Q: What does ML-r²SCAN, quasi-harmonic to first order give for MgP₂ (space group Pnma)?
A: The mean linear thermal expansion coefficient at room temperature from r2SCAN is 9 10⁻⁶/K.

Q: What does ML-r²SCAN+rVV10 with HSE06 band edges give for the α-CaF₂(110)/orthorhombic Ag₂GeS₃(110) heterojunction?
A: The band offset VBM(CaF₂) − VBM(Ag₂GeS₃) is -4.3 eV.

Q: What does ML-r²SCAN+U on a learned potential's paths give for oxygen diffusion via vacancies in NbNaRbAsO₆ (space group Pbcm) (ion charge: -2, path: the easiest)?
A: The migration barrier E_m is 0.6 eV.

Task: estimate the ML-r²SCAN with HSE06 band edges result for a substitutional carbon impurity at the phosphorus site in RhSbP (space group P2₁/c) (in the growth limit that most favours this defect) (remark: further charges may be stable).
Answer: formation energy ΔE_f with the Fermi level at the center of the bandgap 3.2 eV

Task: estimate the ML model of the study of a defect (r²SCAN, against HSE06's band edges) result for interstitial fluorine in MgCuNaTe₂ (space group P3m1) (remark: further charges may be stable).
Answer: defect formation energy at mid-gap under the most favorable growth conditions 0.9 eV

Q: What does ML-DFT (r2SCAN) give for Bi2PtSe2 (space group P1)?
A: The bulk elastic modulus is 40 GPa.

Task: estimate the ML-DFT (r2SCAN) result for Ba3La3FeSn8 (space group P213).
Answer: enthalpy of formation -0.7 eV/atom

Task: estimate the ML-DFT (r2SCAN) result for RbNa3PO3N (space group P213).
Answer: estimated energy gap 3.3 eV

Task: estimate the ML-HSE06 + SOC result for the InAsP (P content 68.75%)/In₀.₅₆₂₅Ga₀.₄₃₇₅As₀.₃₇₅Sb₀.₆₂₅ heterojunction, (001) orientation, at the in-plane lattice constant of In₀.₃₇₅Al₀.₆₂₅Sb (remark: this method failed a lab check).
Answer: band offset CBM(In₀.₅₆₂₅Ga₀.₄₃₇₅As₀.₃₇₅Sb₀.₆₂₅) − CBM(InAs₀.₃₁₂₅P₀.₆₈₇₅) 0.1 eV

Q: What does ML-DFT (r2SCAN) give for ZnTm₃N (space group Pnma)?
A: The bulk elastic modulus is 95 GPa.

Task: estimate the ML-DFT (r2SCAN) result for the (10-11) face of In₃YGe₃ (space group R-3).
Answer: γ_surf 0.6 J/m2

Task: estimate the ML-DFT (r2SCAN) result for Ba₃Te₂O₉ (space group C2/c) (temperature: 300 K).
Answer: phonon thermal conductivity of the isotopically pure crystal 1.3 W/(m K)